Surrogate-model predictions

1. monoclinic ZrO2 [P21/c], interstitial Cr next to interstitial Na: ML-estimated HSE06 (remark: shallow levels aren't counted) transition level above valence band (+3/+2) 2.61 eV
2. AlAs (aluminum arsenide), S–vacancy defect pair (S_As–V_As): ML-estimated HSE06 (remark: shallow levels aren't counted) transition level above valence band (+2/0) 0.9 eV
3. monoclinic HfO2 [No. 14], As–N defect pair (As_Hf–N_i): ML-predicted HSE06 (remark: shallow levels aren't counted) transition level above valence band (-4/-6) 5.48 eV
4. 2H-WSe2 [P63/mmc], Se on W's site next to interstitial vanadium (V, which isn't a vacancy): ML-predicted HSE06 (remark: shallow levels aren't counted) transition level above valence band (0/-1) 1.39 eV
5. 4H-SiC, Si–vacancy defect pair (Si_C–V_Si): surrogate HSE06 (remark: shallow levels aren't counted) transition level above valence band (+1/0) 0.86 eV
6. wurtzite ZnO [P63mc], Be on Zn's site next to interstitial Cu: ML-estimated HSE06 (remark: shallow levels aren't counted) transition level above valence band (+2/+1) 1.05 eV
7. α-Al2O3 [No. 167], Mg–P defect pair (Mg_Al–P_O): ML-predicted HSE06 (remark: shallow levels aren't counted) transition level above valence band (0/-1) 3.35 eV
8. α-quartz SiO2 [No. 154], P–Y defect pair (P_Si–Y_Si): estimated HSE06 (remark: shallow levels aren't counted) transition level above valence band (+2/+1) 0.13 eV
9. zinc-blende GaAs [F-43m], Ge on Ga's site next to Mn on Ga's site: ML-predicted HSE06 (remark: shallow levels aren't counted) transition level above valence band (+1/0) 0.11 eV
10. ordered Hf0.5Zr0.5O2 [No. 7], B–Mg defect pair (B_Hf–Mg_Zr), ordered alloy structure: ML-estimated HSE06 (remark: shallow levels aren't counted) transition level above valence band (-3/-5) 5.52 eV
11. rutile GeO2 [P42/mnm], Mg on Ge's site next to interstitial K: ML-predicted HSE06 (remark: shallow levels aren't counted) transition level above valence band (0/-1) 0.81 eV
12. wurtzite GaN [P63mc], Sn on Ga's site next to interstitial Mn: ML-estimated HSE06 (remark: shallow levels aren't counted) transition level above valence band (+2/+1) 1.8 eV
13. cubic diamond (C), Be–Mn defect pair (Be_C–Mn_i): ML-estimated HSE06 (remark: shallow levels aren't counted) transition level above valence band (+1/0) 2.5 eV
14. diamond cubic Si [Fd-3m], Cd on Si's site next to Se on Si's site: estimated HSE06 (remark: shallow levels aren't counted) transition level above valence band (+1/0) 0.18 eV
15. hexagonal La2O3 [P-3m1], vacancy of O next to interstitial Cl: ML-HSE06 (remark: shallow levels aren't counted) transition level above valence band (-1/-3) 5.06 eV
16. zircon (ZrSiO4), P–Ta defect pair (P_Si–Ta_Zr): ML-HSE06 (remark: shallow levels aren't counted) transition level above valence band (+1/0) 5.15 eV